hexagonal AgAu₅Zn₃ in P6₃/mcm was studied in ML-r²SCAN, where its plasma frequency equals 7.08 eV.

hexagonal AsGeMn₄N₂ in P6̄m2 was studied in ML-r²SCAN, where its plasma frequency equals 2.82 eV.

Within ML-r²SCAN, tetragonal GaMn₃V₄ in I4/mmm is found to have a plasma frequency of 3.31 eV.

Within ML-r²SCAN, triclinic Ba₁₀Ca₅Ge₆P₃ in P1̄ is found to have a plasma frequency of 0.65 eV.

rhombohedral Ca₂Y₂Zn₃ in R3̄m was studied in ML-r²SCAN, where its plasma frequency equals 2.66 eV.

Within ML-r²SCAN, LaRhP in P1 is found to have a plasma frequency of 1.05 eV.

Within ML-r²SCAN, hexagonal Co₂MoP₄W in P6̄m2 is found to have a plasma frequency of 3.81 eV.

Within ML-r2SCAN+rVV10, orthorhombic Ca₃GaP in Pmmm is found to have a plasma frequency of 2.62 eV.

Within ML-r²SCAN, orthorhombic BaGe₃InLaPdSn₂ in Pmmm is found to have a plasma frequency of 4.01 eV.

tetragonal La₂RhSn₄Ti₃ in P4̄m2 was studied in ML-r²SCAN, where its plasma frequency equals 1.67 eV.

trigonal Au₂CaGa₂Y in P3̄m1 was studied in ML-r²SCAN, where its plasma frequency equals 4.78 eV.

Within ML-r²SCAN, tetragonal CaGaPd₂Si in P4/nmm is found to have a plasma frequency of 5.25 eV.

Within ML-r²SCAN, orthorhombic Os₃Si₅Y₂ in Pnnm is found to have a plasma frequency of 1.55 eV.

Within ML-r2SCAN+rVV10, Ca3MgP in P21/m is found to have a plasma frequency of 2.09 eV.

Within ML-r²SCAN, orthorhombic HfSi₃ in Pmma is found to have a plasma frequency of 4.00 eV.

Within ML-r²SCAN, monoclinic CuNd₂Rh in P2₁/m is found to have a plasma energy in r2SCAN of 3.92 eV.